Calculated results with some random noise added

MgO (space group Fm-3m), Ti on Mg's site by approximate DFT-HSE06 → transition level ε(+/0) measured from the VBM 5.02 eV
baddeleyite-type HfO2, nearest-neighbor Ca(Hf)–N(O) pair by approximate DFT-HSE06 → transition level ε(2-/3-) measured from the VBM 1.75 eV
β-Si3N4 (space group P63/m), Hf on Si's site by approximate DFT-HSE06 (remark: some electrons of Hf_Si(-2) may be the host's own) → transition level ε(-/2-) measured from the VBM 5.19 eV
4H-SiC (space group P63mc), Ga on Si's site next to Ge on Si's site by approximate DFT-HSE06 → transition level ε(0/-) measured from the VBM -0.16 eV
cubic Y2O3 (space group #206), Ge(Y) defect by approximate DFT-HSE06 (remark: some electrons of Ge_Y(-2) may be the host's own; some electrons of Ge_Y(-3) may be the host's own) → transition level ε(2-/3-) measured from the VBM 5.09 eV
monoclinic ZrO2, Ti(Zr) defect by approximate DFT-HSE06 → transition level ε(-/2-) measured from the VBM 5.03 eV
α-quartz GeO2 (space group #152), nearest-neighbor V(Ge)–H(i) pair by approximate DFT-HSE06 (remark: v_Ge–H_i(-3) may not be converged; v_Ge–H_i can rearrange into a lower defect) → transition level ε(-/3-) measured from the VBM 3.49 eV
GaN, nearest-neighbor Fe(Ga)–V(Ga) pair by approximate DFT-HSE06 → transition level ε(-/2-) measured from the VBM 2.28 eV
HfZrO4 (space group Pc), C on O's site next to Sc on Hf's site, an ordered alloy by approximate DFT-HSE06 (remark: the host may rearrange around C_O–Sc_Hf(+3)) → transition level ε(3+/2+) measured from the VBM 3.06 eV
GaAs, nearest-neighbor As(Ga)–Sn(Ga) pair by approximate DFT-HSE06 → transition level ε(+/0) measured from the VBM 1.72 eV
cubic In2O3, nearest-neighbor Mg(In)–N(O) pair by approximate DFT-HSE06 (remark: the host may rearrange around Mg_In–N_O(+4)) → transition level ε(4+/2+) measured from the VBM 0.86 eV
zinc-blende InP (space group F-43m), Si on In's site next to a vacancy of In by approximate DFT-HSE06 (remark: Si_In–v_In can rearrange into a lower defect) → transition level ε(-/2-) measured from the VBM 0.91 eV
beta-Ga2O3, nearest-neighbor Al(Ga)–Mg(Ga) pair by approximate DFT-HSE06 → transition level ε(+/0) measured from the VBM 0.14 eV
Si, nearest-neighbor Zn(Si)–Co(i) pair by approximate DFT-HSE06 → transition level ε(0/-) measured from the VBM -0.01 eV
InGaZnO4 (space group P2/m), Sn on Ga's site next to a vacancy of In, an ordered alloy by approximate DFT-HSE06 (remark: the host may rearrange around Sn_Ga–v_In(+1); Sn_Ga–v_In(-1) can rearrange into a lower defect; Sn_Ga–v_In can rearrange into a lower defect) → transition level ε(+/-) measured from the VBM 0.87 eV
rutile SnO2, nearest-neighbor Ga(Sn)–N(O) pair by approximate DFT-HSE06 (remark: Ga_Sn–N_O(+4) may not be converged; Ga_Sn–N_O(+3) has rearranged away from the named sites) → transition level ε(4+/3+) measured from the VBM 1.55 eV
AlN, V(N) defect by approximate DFT-HSE06 → transition level ε(-/2-) measured from the VBM 5.01 eV
quartz (SiO2) (space group #154), nearest-neighbor Ga(Si)–Na(i) pair by approximate DFT-HSE06 (remark: the host may rearrange around Ga_Si–Na_i(-2); Ga_Si–Na_i(-2) may not be converged; some electrons of Ga_Si–Na_i(-2) may be the host's own) → transition level ε(0/2-) measured from the VBM 7.14 eV
BN (space group #216), nearest-neighbor O(N)–H(i) pair by approximate DFT-HSE06 → transition level ε(2+/0) measured from the VBM 2.26 eV
θ-Al2O3 (space group #12), nearest-neighbor Ga(Al)–V(Al) pair by approximate DFT-HSE06 → transition level ε(+/0) measured from the VBM 0.09 eV
wurtzite BeO, nearest-neighbor V(O)–H(i) pair by approximate DFT-HSE06 (remark: the atom fills the vacancy) → transition level ε(3+/+) measured from the VBM 1.67 eV
HfSiO4 (space group #141), nearest-neighbor P(Si)–H(i) pair by approximate DFT-HSE06 → transition level ε(2+/0) measured from the VBM 4.53 eV
2H-WSe2, nearest-neighbor P(Se)–Ta(W) pair by approximate DFT-HSE06 → transition level ε(0/-) measured from the VBM 0.17 eV
ZrSiO4 (space group #141), nearest-neighbor F(O)–La(Zr) pair by approximate DFT-HSE06 (remark: F_O–La_Zr(-2) has rearranged away from the named sites; the host may rearrange around F_O–La_Zr(-2)) → transition level ε(0/2-) measured from the VBM 6.11 eV